ML-DFT-r2SCAN gives tetragonal Au2Pd2Ta3 (space group No. 119) a states at the Fermi level of 0.566 per eV per atom.
ML-r²SCAN with spin–orbit coupling gives triclinic Li5As2C10F18 (space group No. 1) a valence spin splitting coefficient α of 0.0763 eV Å.
ML-DFT-r2SCAN predicts that orthorhombic Ga2PdIr (space group No. 38) has a rms Fermi velocity of 7.28 ×10⁵ m/s.
ML-r²SCAN with spin–orbit coupling predicts that monoclinic BaCaGe2O6 (space group No. 15) has a r2SCAN gap with the coupling of 3.94 eV.
ML-DFT-r2SCAN gives orthorhombic Pd9Ir9Ag4Y2 (space group No. 63) a resistivity times mean free path along best axis of 10.5 ×10⁻¹⁶ Ω m².
ML-r²SCAN+rVV10 gives MnIrTe4 (space group P2/m) a largest spin moment within a sphere of 3.67 μB.
ML-r²SCAN+rVV10 shifted to the HSE06 gap gives monoclinic LiH37C25N6O2 (space group No. 6) a direct absorption at 589 nm of 0.0 per μm.
ML-r²SCAN with spin–orbit coupling predicts that Rb2Cr2O7 (space group P-1) has a conduction spin splitting coefficient α of 0.0000 eV Å.